Estimated by a model fitted to DFT

Crystal; Space group; Case; Method; Result
wurtzite gallium nitride; P63mc; aluminum-tantalum pair (Al_Ga–Ta_Ga); estimated HSE06; binding energy (positive if they attract) (Al_Ga(0) + Ta_Ga(0) → Al_Ga–Ta_Ga(0)) 0.03 eV
wurtzite zinc oxide; P63mc; sulfur-nitrogen pair (S_O–N_i); ML-HSE06; binding energy (positive if they attract) (S_O(0) + N_i(-1) → S_O–N_i(-1)) -0.07 eV
4H-silicon carbide; -; sulfur-potassium pair (S_C–K_i); ML-predicted HSE06; binding energy (positive if they attract) (S_C(0) + K_i(+1) → S_C–K_i(+1)) 0.4 eV
alpha-SnO; P4/nmm; Cl on O's site next to interstitial Cr; surrogate HSE06; binding energy (positive if they attract) (between neutral defects) 0.07 eV
HfSiO4; I41/amd; Ta on Si's site next to Ta on Si's site; surrogate HSE06; binding energy (positive if they attract) (Ta_Si(0) + Ta_Si(0) → Ta_Si–Ta_Si(0)) 0.96 eV
sinoite (disilicon dinitride oxide); -; boron-titanium pair (B_Si–Ti_Si); ML-estimated HSE06; binding energy (positive if they attract) (Fermi level at mid-gap) 0.32 eV
bixbyite In2O3; Ia-3; Te on O's site next to Ti on In's site; ML-predicted HSE06; binding energy (positive if they attract) (Fermi level at the conduction band's bottom) 0.38 eV
monoclinic ZrO2; P21/c; F on O's site next to interstitial O; ML-predicted HSE06; binding energy (positive if they attract) (between neutral defects) 2.69 eV